Approximate values: calculated results with some random noise added.

[approximate HSE06] The association energy (> 0 is attractive) for neutral defects for an indium-for-hafnium substitution paired with a tin-for-hafnium substitution (In_{Hf}–Sn_{Hf}) in baddeleyite-type hafnium(IV) oxide is about 0.35 eV.
In the approximate HSE06 description of H as an interstitial at the interface of Si0.5Ge0.5 on Si(001) (1.69×10¹⁴ per cm²) (remark: the alloy is an ordered stand-in), the interface segregation energy E_seg with respect to bulk Si is about 0.0 eV.
For a Σ3(111) grain boundary in W with substitutional P at the tight site (2-fold supercell), the approximate r2SCAN (VASP, on a learned potential's structure, cutoff ev: 450, mesh ang: 32, semicore: True) mean segregation energy ΔE_seg per point defect is -2.33 eV.
According to approximate r²SCAN, the partition energy in In0.5Ga0.5P relative to GaAs for interfacial Te occupying As or P lattice sites in the In0.5Ga0.5P/GaAs(001) heterostructure (1.56×10¹⁴ per cm²) equals -0.1 eV.
With the approximate r²SCAN functional, the migration energy barrier E_m parallel to the (0 0 1) plane for hafnium hopping between interstitial positions in wurtzite gallium mononitride (q=+2) (remark: In r2SCAN a form with the displaced host atom further from the guest, or the host further rearranged, lies up to 0.1 eV below the lowest compact form) works out to about 1.9 eV.
Within the approximate HSE06 approximation, the association energy (> 0 is attractive) for (Al_{Zr}-C_{O})[5+] from Al_{Zr}[-] + C_{O}[6+] for an aluminum-for-zirconium substitution paired with a carbon-for-oxygen substitution (Al_{Zr}–C_{O}) in ordered Hf0.5Zr0.5O2 (Pc, No. 7, an ordered alloy) (remark: the host may rearrange around Al_Zr–C_O(+5); Al_Zr–C_O(+5) may not be converged; the host may rearrange around C_O(+6); C_O(+6) may not be converged) takes the value about 2.3 eV.
For P incorporated on the N sublattice at the Al0.25Ga0.75N-on-GaN(0001) interface (2.85×10¹⁴ per cm²), the energy of segregation to the interface from within Al0.25Ga0.75N expected from approximate HSE06 is -0.3 eV.
Applied to Sn substituting for Ge or Si at the Si/Si0.75Ge0.25(001) interface (1.66×10¹⁴ per cm²) (remark: the alloy is an ordered stand-in), approximate HSE06 gives the energy at the substitutional site in the second Si atomic layer relative to the main interface site as 0.01 eV.
The approximate r2SCAN+rVV10 with HSE06 band edges prediction for the valence band offset of the bottom layer with respect to the top layer of 1L-AlOCl/1L-Ca(OH)2 (remark: this method failed a lab check: barrier for holes) is 2.4 eV.
